Estimates, from a fitted model

For each compound: ML-estimated band gap [eV]; ML-estimated melting point [kelvin]; ML-estimated dielectric constant
SrLiPSe4 | 2.59, 1000, 10.4
SnCuNd3S7 | 2.20, 1500, 16.1
Cl0.95I0.05O3 | 5.20, 280, 5.9
GaAs0.8P1.2 | 0.99, 1100, 16.3
Nd1.5Pr0.5NiO4 | 3.03, 2200, 26.2
Cs3Sb1.8Bi0.2Cl9 | 2.87, 890, 11.7
MnBiN0.1O2.9 | 1.64, 1200, 35.1
NdSbO4 | 3.99, 2000, 14.5
Zn2GeTe4 (Fd-3m) | 0.71, 970, 13.9
Rb0.26Cs0.74Br | 6.86, 880, 6.4
TaTbS4 (I41/acd) | 1.55, 1700, 18.8
Y2CoIr0.6Mn0.4O6 (P21/c) | 0.79, 1700, 16.6
Ga2N4PbZn | 1.43, 1600, 12.8
Co0.92Ni0.08Cr2Se4 (C2/m) | 0.64, 1300, 18.1
NPb6BrO7 | 2.68, 940, 22.9
Ti2Ba3SiSe9 | 0.77, 1300, 22.2
LiSm0.08Gd0.92I4 | 3.67, 880, 9.0
Cs6SI4 | 3.83, 900, 6.6
Mn2Si5N8 | 3.94, 2100, 9.8
Cd3Ta4Tb2Na8S20 | 2.40, 1200, 13.0
NaEuPSe4 (P21/m) | 1.98, 970, 10.8
Pr3Mo0.02W0.98O6I3 | 2.61, 1700, 15.7
S0.95O0.05Br4 (P31c) | 2.41, 290, 5.5
Ge2P2Se5 | 1.71, 730, 14.3